Approximate values from a learned model for known or invented materials (not simulated directly)

Calculations on a Mg(0001) [P6_3/mmc]/InGaN2(010) [Pmc2_1] [wurtzite (10-10)] stack with ML-r2SCAN+rVV10 (remark: this method failed a lab check) yield a work of separation of 2.12 J/m².

Calculations on the (112) surface of Cs3InSb2 (P-1) with ML-r2SCAN+rVV10 yield an ionization potential of 2.45 eV.